Properties predicted by machine learning for possibly hypothetical materials

amorphous W81Ti19 oxide by ML-r²SCAN+rVV10 (remark: a learned potential made the glass) → mass density (ρ) 5.2 g/cc
In0.25Ga0.75As0.3125Sb0.6875/AlAsSb (37.5% Sb) heterojunction, strained to InP (001) by ML-HSE06 + spin-orbit coupling (remark: this method failed a lab check) → VBO (In0.25Ga0.75As0.3125Sb0.6875 relative to AlAs0.625Sb0.375) 0.8 eV
La2O3 [Ia-3], Zr on La's site by ML-PBE0 (remark: further charges may be stable) → (0/−) charge transition level above the VBM 5.2 eV
Ba7SrCaSi12O15Ge6N20 [P1, No. 1] by ML-PBE0 → static εr 12
Ti(La) alloy at 600 K by ML-r2SCAN → Gibbs free energy of grain boundary segregation -0.4 eV
InNiCe [P-62m, No. 189] by ML-r2SCAN → predicted energy gap 0.0 eV
La2Sn5 deposited on β-Ga2O3 (001) by ML-r²SCAN with HSE06 band edges (remark: this method failed a lab check) → n-SBH 0.1 eV
In15AuNi24La8 (110) surface [Cmm2, No. 35] by ML-r2SCAN → surface energy 1.2 J/m2